Estimated by a model fitted to DFT

compound	symmetry	system	functional	remark	result
anatase TiO2	I41/amd	Ge on Ti's site next to I on O's site	surrogate HSE06	shallow levels aren't counted	transition level ε(5+/3+) measured down from the CBM 2.84 eV
monoclinic zirconium(IV) oxide	-	complex of a B-for-Zr substitution and a Cl-for-O substitution (BZr–ClO)	surrogate HSE06	shallow levels aren't counted	transition level ε(0/−) measured down from the CBM 0.29 eV
wurtzite AlN	P63mc	P on N's site next to a vacancy of N	surrogate HSE06	shallow levels aren't counted	transition level ε(3+/2+) measured down from the CBM 4.69 eV
hexagonal lanthanum sesquioxide	P-3m1	complex of an Al-for-La substitution and a P-for-O substitution (AlLa–PO)	ML-predicted HSE06	shallow levels aren't counted	transition level ε(+/−) measured down from the CBM 2.5 eV
alpha-aluminum(III) oxide	R-3c	complex of a Be-for-Al substitution and an Al vacancy (BeAl–VAl)	estimated HSE06	shallow levels aren't counted	transition level ε(2−/3−) measured down from the CBM 5.93 eV
ZnSe (zinc monoselenide)	-	complex of a Mo-for-Zn substitution and a Sr-for-Zn substitution (MoZn–SrZn)	ML-HSE06	shallow levels aren't counted	donor ionization energy (+/0) 1.09 eV
ordered Hf0.5Zr0.5O2	Pc	complex of a Ge-for-Hf substitution and a La-for-Hf substitution (GeHf–LaHf), ordered mixed crystal	ML-estimated HSE06	shallow levels aren't counted	transition level ε(−/3−) measured down from the CBM 1.13 eV
GaN (gallium mononitride)	-	complex of a P-for-Ga substitution and a Si-for-Ga substitution (PGa–SiGa)	estimated HSE06	shallow levels aren't counted	transition level ε(3+/+) measured down from the CBM 0.82 eV
rutile germanium(IV) oxide	-	complex of a F-for-O substitution and K in an interstitial position (F_O–K_i)	surrogate HSE06	shallow levels aren't counted	transition level ε(2+/0) measured down from the CBM 0.1 eV
Ge (germanium)	-	complex of a substitutional Mg atom and a substitutional Zn atom (MgGe–ZnGe)	ML-predicted HSE06	shallow levels aren't counted	transition level ε(−/2−) measured down from the CBM 0.6 eV
quartz (silicon(IV) oxide)	P3221	complex of a Mg-for-Si substitution and a Si vacancy (MgSi–VSi)	ML-estimated HSE06	shallow levels aren't counted	donor ionization energy (+/0) 6.73 eV
Si2N2O	Cmc21	K on Si's site next to interstitial Li	ML-estimated HSE06	shallow levels aren't counted	donor ionization energy (+/0) 5.89 eV
GaAs (gallium monoarsenide)	-	complex of a B-for-Ga substitution and Cl in an interstitial position (B_Ga–Cl_i)	ML-predicted HSE06	shallow levels aren't counted	donor ionization energy (+/0) 0.64 eV
zinc-blende ZnS	F-43m	Na on Zn's site next to Se on S's site	ML-estimated HSE06	shallow levels aren't counted	transition level ε(0/−) measured down from the CBM 2.46 eV
m-hafnium(IV) oxide	-	complex of Cu in an interstitial position and H in an interstitial position (Cu_i–H_i)	estimated HSE06	shallow levels aren't counted	transition level ε(0/2−) measured down from the CBM 0.49 eV